Estimated by a model fitted to DFT

According to surrogate r2SCAN+rVV10, Cr₂AlC (0001) [P6₃/mmc] on a Tl₂O (0001) [R3̄m] substrate (remark: this method failed a lab check: work of separation) has a work of separation (WoS) of 1.8 J/m2. At the surrogate r2SCAN+rVV10 level, Bi₂Ir₂O₇ (111) [Fd3̄m] on a Co₂Al₉ (101) [P2₁/c] substrate shows a work of separation (WoS) of 3.2 J/m2. At the surrogate r2SCAN+rVV10 level, R-3c LaCuO3(01-12) on P42/nmc HgI2(001) (remark: this method failed a lab check: work of separation) shows a work of separation (WoS) of 0.5 J/m2. According to surrogate r2SCAN+rVV10, TaNi₂ (110) [I4/mmm] on a Sc₂C (0001) [P3̄m1] substrate has a work of separation (WoS) of 3.5 J/m2. According to surrogate r2SCAN+rVV10, Ni₃S₂ (101̄1) [R32] on a NbPd₃ (001) [I4/mmm] substrate has a work of separation (WoS) of 3.2 J/m2. At the surrogate r2SCAN+rVV10 level, PtCoO₂ (0001) [R3̄m] on a BaTe (100) [Fm3̄m] substrate (remark: this method failed a lab check: work of separation) shows a work of separation (WoS) of 2.4 J/m2. At the surrogate r2SCAN+rVV10 level, P21/m PbTi3O7(100) on P213 FeSi(110) shows a work of separation (WoS) of 1.1 J/m2. At the surrogate r2SCAN+rVV10 level, Ti (101̄0) [P6₃/mmc] on a CrO₂ (110) [P4₂/mnm] substrate shows a work of separation (WoS) of 6.1 J/m2. According to surrogate r2SCAN+rVV10, HfSi (001) [Pnma] on a SrCaGe (100) [Pnma] substrate (remark: this method failed a lab check: work of separation) has a work of separation (WoS) of 1.1 J/m2. At the surrogate r2SCAN+rVV10 level, WTe₂ (001) [Pmn2₁] on a RbLuSe₂ (0001) [R3̄m] substrate (remark: this method failed a lab check: work of separation) shows a work of separation (WoS) of 0.3 J/m2. At the surrogate r2SCAN+rVV10 level, P63/mmc Os(0001) on I-42m V3S(101) shows a work of separation (WoS) of 4.6 J/m2. At the surrogate r2SCAN+rVV10 level, PrB₆ (111) [Pm3̄m] on a Ti₃Ge (101) [I4̄] substrate shows a work of separation (WoS) of 2.9 J/m2. According to surrogate r2SCAN+rVV10, Mg (0001) on BaO-terminated BaTiO₃ (001) (remark: this method failed a lab check: a work of adhesion's change between two substrates) has an interfacial cleavage energy of 0.4 J/m2. According to surrogate r2SCAN+rVV10, TiSi (210) [Pnma] on a W₂C (010) [Pbcn] substrate has a work of separation (WoS) of 4.3 J/m2. At the surrogate r2SCAN+rVV10 level, Os (0001) on β-gallia-type Al₂O₃ (100) (remark: this method failed a lab check: a work of adhesion's change between two substrates) shows an interfacial cleavage energy of 0.7 J/m2. According to surrogate r2SCAN+rVV10, I4/mmm In(101) on R-3m Ca2PI(10-14) (remark: this method failed a lab check: work of separation) has a work of separation (WoS) of 0.7 J/m2. At the surrogate r2SCAN+rVV10 level, TaN (101̄1) [P6̄m2] on a SiSe₂ (110) [Ibam] substrate (remark: this method failed a lab check: work of separation) shows a work of separation (WoS) of 2 J/m2. According to surrogate r2SCAN+rVV10, MnPt (101) [P4/mmm] on a TaNi₂ (001) [I4/mmm] substrate has a work of separation (WoS) of 3.9 J/m2. At the surrogate r2SCAN+rVV10 level, P-6m2 NbN(10-10) on Fm-3m CaTe(100) (remark: this method failed a lab check: work of separation) shows a work of separation (WoS) of 0.5 J/m2. According to surrogate r2SCAN+rVV10, ZnWO₄ (010) [P2/c] on a CrSBr (001) [Pmmn] substrate has a work of separation (WoS) of 0.2 J/m2. According to surrogate r2SCAN+rVV10, TiAlN₂ (001) [P4/mmm] [rock salt (100)] on a NdTe (100) [Fm3̄m] substrate has a work of separation (WoS) of 1.1 J/m2. At the surrogate r2SCAN+rVV10 level, TaIr₃ (100) [Pm3̄m] on a KLaS₂ (101̄4) [R3̄m] substrate (remark: this method failed a lab check: work of separation) shows a work of separation (WoS) of 1.7 J/m2. According to surrogate r2SCAN+rVV10, CaF₂ (111) [Fm3̄m] on a SrTiO₃ (100) [Pm3̄m] substrate has a work of separation (WoS) of 0.6 J/m2. According to surrogate r2SCAN+rVV10, YSe (100) [Fm3̄m] on a SnO₂ (110) [P4₂/mnm] substrate (remark: this method failed a lab check: work of separation) has a work of separation (WoS) of 2.6 J/m2. At the surrogate r2SCAN+rVV10 level, Co₂B (110) [I4/mcm] on a HfO₂ (001) [P4₂/nmc] substrate (remark: this method failed a lab check: work of separation) shows a work of separation (WoS) of 2.2 J/m2. According to surrogate r2SCAN+rVV10, PbTi₃O₇ (001) [P2₁/m] on a Cs₂ZrCl₆ (111) [Fm3̄m] substrate has a work of separation (WoS) of 0.5 J/m2. According to surrogate r2SCAN+rVV10, Pnma IrSi(011) on Fm-3m LaSe(100) has a work of separation (WoS) of 2.1 J/m2. At the surrogate r2SCAN+rVV10 level, HfH₂ (101) [I4/mmm] on a RhTe (101̄1) [P6₃/mmc] substrate shows a work of separation (WoS) of 2.4 J/m2. According to surrogate r2SCAN+rVV10, TiAl(101) on MoN-ended MoN(11−20) (δ-MoN structure) (remark: this method has passed no lab check, and failed one on pairs that react) has an interfacial cleavage energy of 4.2 J/m2. At the surrogate r2SCAN+rVV10 level, HfN (100) [Fm3̄m] on a Co (100) [Fm3̄m] substrate shows a work of separation (WoS) of 3.2 J/m2. At the surrogate r2SCAN+rVV10 level, Pd₄S (001) [P4̄2₁c] on a ZnS (100) [F4̄3m] substrate (remark: this method failed a lab check: work of separation) shows a work of separation (WoS) of 2.4 J/m2. At the surrogate r2SCAN+rVV10 level, W (110) [Im3̄m] on a RbCl (100) [Fm3̄m] substrate (remark: this method failed a lab check: work of separation) shows a work of separation (WoS) of 0.3 J/m2.